Crystal & Space group & Case & Theory & Result \\
\hline
CeNF & P4/nmm, #129 & - & ML-r2SCAN & valence-band density-of-states effective mass 5.9 m_0 \\
SrCdSe$_2$ & Pnma, #62 & at 300 kelvin & ML-r2SCAN & median v$_g$ of heat-carrying phonons 1.54 km s⁻¹ \\
Cu$_2$Au$_4$Al & I4/mmm, #139 & - & ML-r2SCAN & daylight transmission at 10 nm thickness 34.8 % \\
Sn(101) [I4$_1$/amd] on a HoHg(100) [Pm$\bar{3}$m] substrate, coincidence cell 2 & - & - & ML-r2SCAN+rVV10 & contact potential across the interface 0.80 eV \\